Estimates, from a fitted model

Columns: ML-estimated band gap [eV]; ML-estimated Debye temperature [K]; ML-estimated volume per atom [Å³]; ML-estimated highest phonon frequency [cm⁻¹]; ML-estimated relative permittivity
CaScTaO₅ | 4.5 471 12.90 850 25
AgGa₀.₇₄In₀.₂₆Te₂ | 1.2 174 30.5 210 11
Li₂Sn₂WO₇ | 3.3 372 11.99 850 28
Fe(BiO₃)₂ | 1.1 357 12.79 650 23
Cd₄GeS₆Co₀.₀₀₄₉Fe₀.₀₀₀₁ | 2.5 226 23.4 380 10
CaSiH2F4 | 8.4 381 11.92 1700 5.9
NdAlPSb | 1.0 299 25.2 390 20
GeBr | 2.1 148 29.3 260 12